Surrogate-model predictions

[ML-estimated r²SCAN+rVV10] Zr3Te(100) [I-4]/BiOI(001) [P4/nmm] stack (remark: this method failed a lab check: work of separation): work of separation = 0.9 J/m²
[ML-estimated r²SCAN+rVV10] Pd4Se(001) [P-421c]/YRh2(100) [Fd-3m] stack: work of separation = 4.5 J/m²